Np2O2S (P-3m1) by ML-r2SCAN → static εr 18.4
crystalline Hf3V on amorphous Al2O3 by ML-r2SCAN (remark: a learned potential made the glass) → rigid work of separation 4.21 J/m2
Ga₂Ge₇ (P3̄m1, No. 164), vacancy-mediated germanium self-diffusion, path: the easiest by ML-r2SCAN on a learned potential's paths → migration barrier 0.47 eV
Hf₃O₃N₂ (Cm, No. 8), Al_Hf, Δμ at the growth limit of lowest defect ΔHf by ML-r2SCAN with HSE06 band edges (remark: further charges may be stable) → formation energy ΔEf with the Fermi level at the center of the bandgap 1.91 eV